# Surrogate-model predictions for known or invented materials

AsBa2PZn (P21/m) by ML-r²SCAN+rVV10 -> Young's modulus 53 GPa
GaSc2Zn3 (Pmm2) by ML-r2SCAN meta-GGA -> interband ε2 (0.5 eV) 38.1
U3TiGe5 (R-3m) by ML-r2SCAN meta-GGA -> elastic constant (C33) 161 GPa
BiGa3Mn2Ni8Zn2 (P4mm) by ML-r2SCAN meta-GGA -> largest atomic moment 3.74 μB
GaGeYZn2 (Cmcm) by ML-r2SCAN meta-GGA -> elastic constant (C66) 44.5 GPa
Cd2Sb3I (C2/c) by ML-r2SCAN meta-GGA -> strongest infrared line's intensity 101 km/mol
ScB12(111) (Fm-3m)/C(111) (Fd-3m) stack by ML-r²SCAN+rVV10 with HSE06 band edges (remark: this method failed a lab check) -> hole barrier 1.08 eV
Cu2La3RhSiZn (P-3m1) by ML-r2SCAN meta-GGA -> plasmonic quality −ε1/ε2 at 633 nm 0.20
Au7Co28Sc7Ta (C2/m) by ML-r2SCAN meta-GGA -> magnetisation 0.844 T
C3RhSc3 (Cm) by ML-r2SCAN meta-GGA -> volume 13.6 Å³/atom
F18Li3NiSc3Zn2 (P21/c) by ML-r²SCAN+U shifted to the HSE06 gap -> refractive index at long wavelengths 1.479
Co4Hg3P4 (Immm) by ML-r2SCAN meta-GGA -> interband ε2 (1 eV) 27.0
Ag3Te2S (Cmcm) by ML-r²SCAN+rVV10 -> mean sound speed 1.48 km/s
AsIrMgPd4 (P4/mmm) by ML-r2SCAN meta-GGA -> interband ε2 (1.5 eV) 30.7
NiZr5 (Cmmm) by ML-r2SCAN meta-GGA -> resistivity times mean free path 13.9 ×10⁻¹⁶ Ω m²
GdRuSi2 (P4/mmm) by ML-r2SCAN meta-GGA -> lowest plasma frequency 3.14 eV